Machine-learning estimates, not calculations

compound & method & remark & W$_{sep}$ [J/m^2] \\
\hline
orthorhombic TcP$_3$ (100) on a hexagonal LiO (0001) substrate & estimated r²SCAN+rVV10 & - & 3.16 \\
Pd (001)–C49-structured HfSi$_2$ (101) interface & estimated r²SCAN+rVV10 & this method has passed no lab check, and failed one on pairs that react & 4.41 \\
orthorhombic WTe$_2$ (001) on a MAX-phase Zr$_2$InN (0001) substrate & estimated r²SCAN+rVV10 & - & 1.57 \\
Fm-3m PtIn2(111) on Pnma Ir2Si(100) & estimated r²SCAN+rVV10 & - & 2.61 \\
cubic Pd$_3$Sn (100) on a L12 Ni$_3$Si (100) substrate & estimated r²SCAN+rVV10 & - & 4.31 \\
cubic NiMnSb (100) on a cubic ZnSe (110) substrate & estimated r²SCAN+rVV10 & this method failed a lab check: work of separation & 1.32 \\
Ti (0001)–K-terminated cubic perovskite-structured KMgF$_3$ (001) interface & estimated r²SCAN+rVV10 & this method failed a lab check: a work of adhesion's change between two substrates & 0.52 \\
tetragonal MoO$_2$ (001) on a monoclinic Ta$_2$Se$_3$ (10-1) substrate & estimated r²SCAN+rVV10 & - & 1.08 \\
cubic CdF$_2$ (111) on a hexagonal WS$_2$ (0001) substrate & estimated r²SCAN+rVV10 & - & 0.29 \\
cubic ErSb (100) on a cubic CaS (100) substrate & estimated r²SCAN+rVV10 & this method failed a lab check: work of separation & 0.51 \\
Cmcm Hf3AlN(010) on I-42m Cu2ZnGeS4(110) & estimated r²SCAN+rVV10 & this method failed a lab check: work of separation & 3.04 \\
NaCl-type ThP (100) on a tetragonal AgAlSe$_2$ (110) substrate & estimated r²SCAN+rVV10 & this method failed a lab check: work of separation & 1.12 \\
P6/mmm BaAg5(0001) on Im-3m V(100) & estimated r²SCAN+rVV10 & - & 2.78 \\
P63/m Ba4Ta2O9(0001) on P63mc GaN(0001)B & estimated r²SCAN+rVV10 & - & 1.94 \\
α-Tl (0001) on a hexagonal InN (0001)A substrate & estimated r²SCAN+rVV10 & this method failed a lab check: work of separation & 1.12 \\
P63/mmc Ta2AlC(0001) on Pm-3m HoRh(110) & estimated r²SCAN+rVV10 & - & 3.97 \\
R-3m Ba3Nb2O8(01-12) on Pnma Mg2SiO4(100) & estimated r²SCAN+rVV10 & - & 1.05 \\
hexagonal Be (0001) on a rhombohedral MgCN$_2$ (11-20) substrate & estimated r²SCAN+rVV10 & this method failed a lab check: work of separation & 0.61 \\
cubic RbF (100) on a cubic LaAlO$_3$ (110) substrate & estimated r²SCAN+rVV10 & - & 0.54 \\
hexagonal TaSi$_2$ (10-11) on a rhombohedral Sr$_2$NI (0001) substrate & estimated r²SCAN+rVV10 & this method failed a lab check: work of separation & 0.23 \\
orthorhombic LaRhO$_3$ (110) on an orthorhombic Sr$_2$Sn (100) substrate & estimated r²SCAN+rVV10 & - & 2.44 \\
P63/mmc NiSb(0001) on P6/mmm YCo5(0001) & estimated r²SCAN+rVV10 & - & 3.77 \\
trigonal Sm$_2$O$_2$Se (01-11) on an orthorhombic KO (110) substrate & estimated r²SCAN+rVV10 & - & 0.8 \\
tetragonal TiSb$_2$ (112) on an orthorhombic CrB (021) substrate & estimated r²SCAN+rVV10 & - & 3.9 \\